Throughout this document, values are a machine-learned model's estimates of what the named functional would produce, not calculations or measurements. Some random noise has been added.

ML-estimated r2SCAN | an interface between PdGe and Si(111) containing an interstitial H atom (remark: an idealized interface) | dopant segregation energy (positive if the dopant prefers the semiconductor interior to every interface site) | about -0.6 eV
The table lists the ML-estimated HSE06 binding energy (neutral pair relative to its separate neutral parts, positive if bound) for an empty Sb lattice site as a nearest neighbour of Cd substituting for Ga in GaSb (F-43m) as 1.2 eV.
When a layer of Sn(100) on a substrate of Nb-ended Nb2AlC(0001) (211 MAX structure) with 8.0 atoms of S per square nanometre sandwiched between them (remark: this method has passed no lab check, and failed one on pairs that react) is treated with ML-estimated r2SCAN+rVV10, the interfacial work of separation (both surfaces relaxed, impurity retained by the one that binds it more strongly) is about 0.58 J/m2.
Here the interstitial-to-cluster binding energy for the complex formed when interstitial Co joins the Bi4V cluster in silicon (remark: all defects neutral) is given by ML-estimated HSE06 as about 0.6 eV.
ML-estimated r2SCAN | the La(001)/β-YF3-type YF3(010) junction incorporating 4.8e14 O atoms per square centimetre (remark: not checked against measurements) | relaxed film-substrate work of separation | about 0.9 J/m²
Note that the ML-estimated HSE06 pair binding energy for the Bi-on-S substitution directly beside the Si-on-S substitution in zinc-blende ZnS (remark: all defects neutral) is 1.6 eV.
This section concerns one Al atom in an interstitial position where LaPt5 (relaxed from COD 1523073) meets Ge(111) (remark: an idealized interface), whose energy of segregation (dopant at the optimal interface site minus dopant in the semiconductor) in ML-estimated r2SCAN is -3.2 eV.
For the N_i defect and an interstitial Na atom side by side in bulk 2H-MoS2, the neutral-pair binding energy (positive when the pair is more stable than its separate neutral parts) at the ML-estimated HSE06 level of theory is about 1.39 eV.
